Machine-learned estimates follow: all values approximate what the named method would give, and none is a calculation or measurement. Some random noise has been added.

Applied to the V(110)/Hf-terminated orthorhombic perovskite-structured SrHfO3(101) junction incorporating 1.1e15 N atoms per square centimetre (remark: not checked against measurements), estimated r2SCAN gives the relaxed work of separation (impurity left on the energetically preferred surface) as about 1.1 J m⁻².
If you need the work of separation (relaxed separated slabs minus the joined interface, per unit area, with the impurity on its preferred side) for W(110) on B-terminated aluminium diboride-structured ScB2(11-21) with 6.0 atoms/nm² of S where the two meet (remark: not checked against measurements), estimated r2SCAN gives 1.7 J m⁻².
The short answer is that the estimated r2SCAN+rVV10 interfacial work of separation (both surfaces relaxed, impurity retained by the one that binds it more strongly) for an overlayer of Cd(0001) on TiO2-terminated cubic perovskite-structured BaTiO3(001) with an amount of S equivalent to 0.58 ML at the buried interface (remark: this method failed a lab check: a work of adhesion's change between two substrates) is about 0.9 J m⁻².
Here the work of separation (relaxed separated slabs minus the joined interface, per unit area, with the impurity on its preferred side) for the Ru(0001)/BaO-terminated cubic perovskite-structured BaZrO3(001) stack with Al at 2/3 monolayer coverage between the layers (remark: not checked against measurements) is given by estimated r2SCAN as 0.68 J m⁻².
Estimated r2SCAN predicts the relaxed film-substrate work of separation for Fe(110) on Pt-terminated delafossite-structured PtCoO2(0001) with 10.2 Cl atoms per square nanometre trapped beneath the film (remark: not checked against measurements) to be 1.0 J m⁻².
Estimated r2SCAN+rVV10 | a film of Ni(001) on N-terminated TaN(11-21) (ε-TaN type) with 2.9 O atoms per square nanometre at the interface (remark: this method has passed no lab check, and failed one on pairs that react) | separation energy per unit area (after relaxation, impurity kept on the side that minimizes the energy) | 2.70 J m⁻²
For reference, the estimated r2SCAN work of adhesion (energy per area to part the interface into relaxed surfaces, leaving the impurity where the energy is lower) for an interface holding an amount of C equivalent to 2/3 ML between TiAl(101) and MnP-structured NiGe(111) (remark: not checked against measurements) is 1.7 J m⁻².
Evaluating the film-substrate work of separation (including relaxation, with the impurity remaining on the surface where it is more stable) for the interface between Nb(110) and Ti-terminated 211 MAX-structured Ti2AlN(0001) containing F at an areal density of 2.6 nm^-2 (remark: not checked against measurements) with estimated r2SCAN gives 3.29 J m⁻².
For the Fe(110)/α-MoB-structured MoB(112) stack with a sheet density of 7.8e14 C atoms per cm² between the layers (remark: not checked against measurements), we find the estimated r2SCAN work of separation to be 3.7 J m⁻².
In the estimated r2SCAN+rVV10 description of CuZn(110) deposited over C at an areal density of 12.0 nm^-2 on FeSi-structured CoSi(110) (remark: this method has passed no lab check, and failed one on pairs that react), the relaxed work of adhesion is 1.87 J m⁻².
Question: For the interface between Pt(111) and rutile-structured RuO2(100) containing a sheet density of 1.2e15 Al atoms per cm² (remark: this method has passed no lab check, and failed one on pairs that react), what is the film-substrate work of separation (including relaxation, with the impurity remaining on the surface where it is more stable) in estimated r2SCAN+rVV10? Answer: 4.0 J m⁻².
Applied to NiAl(110) in contact with Co2Si-structured Ni2Si(210) across an interface containing 10.5 atoms/nm² of B (remark: not checked against measurements), estimated r2SCAN gives the relaxed separation work as 2.72 J m⁻².
According to estimated r2SCAN, the interfacial work of separation (both surfaces relaxed, impurity retained by the one that binds it more strongly) for a film of In(101) on ζ-Fe2N-structured Mo2C(111) with 9.2 atoms/nm² of N at the interface (remark: not checked against measurements) equals 1.2 J m⁻².
We consider Cu(111) bonded to MnP-structured NiSi(011) with 12.1 atoms/nm² of Mg in between (remark: not checked against measurements), for which the estimated r2SCAN relaxed separation work is 2.49 J m⁻².
The estimated r2SCAN+rVV10 relaxed separation work for the Ir(111)/Pt-terminated delafossite-structured PtCoO2(0001) interface after the addition of 2.1 atoms of S per square nanometre (remark: this method has passed no lab check, and failed one on pairs that react) is 4.2 J m⁻².
Within the estimated r2SCAN approximation, the work of separation after relaxation for the Zn(0001)-on-scheelite-structured SrMoO4(001) interface carrying an amount of O equivalent to 0.33 ML (remark: not checked against measurements) takes the value about 0.5 J m⁻².
The predicted interfacial work of separation (both surfaces relaxed, impurity retained by the one that binds it more strongly) for AgMg(110)/rhombohedral MoB2-structured MoB2(10-14) with an amount of Zr equivalent to 0.17 ML between film and substrate (remark: this method has passed no lab check, and failed one on pairs that react), using estimated r2SCAN+rVV10, is 2.4 J m⁻².
In estimated r2SCAN, the relaxed film-substrate work of separation associated with the Cr(110)-on-GeO2(110) (rutile type) interface carrying 1.1e15 atoms/cm² of H (remark: not checked against measurements) is 0.51 J m⁻².
